Formula; Space group; Theory; Remark; Result
Rh(100)/1L phosphorene; -; ML-r2SCAN+rVV10; -; work of separation without relaxation 4.8 J/m^2
TiNi3 contact to GaN(0001); -; ML-r²SCAN; -; interfacial energy per unit area (γ_int) 1.7 J/m^2
ZrPt3 contact to BP(001); -; ML-r2SCAN with HSE06 band edges; this method failed a lab check; φ_Bn 1.2 eV
C11H13NO4(1-10) slab; P-1, no. 2; ML-r2SCAN+rVV10; -; surface energy 0.1 J/m^2